| Crystal | Symmetry | System | Theory | Remark | Result |
|---|---|---|---|---|---|
| Ba2Ca3Si5 | Cmcm | - | ML-DFT-r2SCAN | - | shear modulus 32 GPa |
| Fm3̄m strontium oxide (100)/I4̄2m Cu₂CdSnTe₄ (001) | - | - | ML-r2SCAN+rVV10 with HSE06 band edges | - | valence offset (film less substrate) -1.7 eV |
| SrTi₂(BO₄)₂ | P1̄ | - | ML-r2SCAN+U | - | formation energy -3.1 eV per atom |
| Cu₂HgIn₂Se₅ | C222₁ | - | ML-DFT-HSE06 | - | formation energy -0.5 eV per atom |
| Ca₀.₅Pb₀.₅Zr₀.₅Hf₀.₅O₃/LaAlₓSc₁₋ₓO₃ (x = 0.25) heterostructure, pseudomorphic on Sr₀.₅Pb₀.₅Hf₀.₅Sn₀.₅O₃(001) | - | - | an ML model of a dielectric-dependent hybrid + spin-orbit coupling | this method failed a lab check | electron barrier from the first layer into the second 0.7 eV |
| Na₆V₆P₂Pt₉Se₃₂ | Amm2 | - | ML-DFT-r2SCAN | - | electron effective mass 2.3 electron masses |
| Sc₂Mg₂Pt | I4/mmm | - | ML-DFT-r2SCAN | - | shear modulus 35 GPa |
| CrGeO₃ | P3̄1m | interstitial H, at the allowed chemical potentials that minimize its formation energy | ML-r2SCAN with HSE06 band edges | further charges may be stable | formation energy with Fermi level in mid gap 1.4 eV |